Estimated by a model fitted to DFT

4H-SiC, N at a site normally held by C and Ag on the C sublattice side by side
functional: surrogate HSE06
remark: shallow levels aren't counted
ε(+1/0) measured down from the conduction band edge: 2.16 eV

monoclinic HfO2, As_O-Ca_Hf pair
functional: ML-HSE06
remark: shallow levels aren't counted
depth of the +1/0 level below the CBM: 3.01 eV